Surrogate-model predictions for possibly hypothetical materials (not simulated directly):

| Compound | Space group | Functional | Estimated band gap [eV] |
|---|---|---|---|
| MgPo(BO₃)₂ | P1 | ML-DFT-HSE06 | 4.55 |
| Ca2AgO3 | C2/m | ML-DFT-HSE06 | 1.04 |
| LaGa₃Si₂O₉ | P2₁/c | ML-DFT-HSE06 | 4.88 |
| K₂Y₃Sb₂PS₇ | Cc | ML-DFT-HSE06 | 2.04 |
| NaEuPS₄ | P2₁/m | ML-DFT-HSE06 | 2.13 |
| BaIn₂Br₆ (barium indium bromide) | Immm | ML-DFT-HSE06 | 2.79 |
| La(CO₃)F | P-62m | ML-DFT-HSE06 | 6.83 |
| RbPO₃NH₃ | P2₁/c | ML-DFT-HSE06 | 6.62 |
| Na2OsF7 | Ima2 | ML-DFT-HSE06 | 3.37 |
| Lu2Se | C2/m | ML-DFT-HSE06 | 0.00 |
| MgZnMn2O6 | R3 | ML-DFT-HSE06 | 3.37 |
| Cs₃CuF₆ (cesium copper fluoride) | C2/m | ML-evGW0 | 6.04 |
| Co₂AuTe₄ (cobalt gold telluride) | Fd-3m | ML-DFT-HSE06 | 0.00 |
| Hf₂Ag₃GeP₂O₅ | Cmcm | ML-DFT-HSE06 | 0.00 |
| Sr₇CaHf₈S₂₄ (strontium calcium hafnium sulfide) | P2/m | ML-DD-r2SCANH with spin-orbit coupling | 2.29 |
| Mg₃Li₂Cl₈ (magnesium lithium chloride) | C2/m | ML-DFT-HSE06 | 6.99 |
| Ba4SO7 | F-43m | ML-G0W0 with spin-orbit coupling | 4.57 |
| SrAu₂GeSe₄ | C222₁ | ML-DFT-HSE06 | 1.16 |
| Co3Ni2Bi5O20 | P21 | ML-HSE06+D3 | 1.05 |
| Mn₂AtCl₃ | P-3m1 | ML-DFT-HSE06 | 3.51 |
| Ca3FeYO6 | R-3c | ML-DFT-HSE06 | 3.59 |
| NaTi2SbO6 | P4mm | ML-DD-r2SCANH with spin-orbit coupling | 3.87 |
| RbNF | P2₁/c | ML-DFT-HSE06 | 6.69 |
| intermetallic CaV₃ | P6₃/mmc | ML-DFT-HSE06 | 0.00 |
| Ti₆CBr₁₂ | P-1 | ML-DFT-HSE06 | 1.60 |
| Mn₅GaO₈ (manganese gallium oxide) | C2/m | ML-DFT-HSE06 | 2.03 |
| AgBe₂GaTe₄ (silver beryllium gallium telluride) | I-42m | ML-DFT-HSE06 | 1.77 |
| Ca₂LaYGa₆S₁₄ | C2/c | ML-DFT-HSE06 | 3.26 |
| MnSbSeS | P63mc | ML-DFT-HSE06 | 0.00 |
| intermetallic Sr₂Ag₃Zn₂ | C2/m | ML-DFT-HSE06 | 0.00 |
| Fr₂Cs₂ZrP₂I₁₂ | Fm-3m | ML-DFT-HSE06 | 1.67 |
| Ga₃₂AsP₃₁ | P-43m | ML-DFT-HSE06 | 2.17 |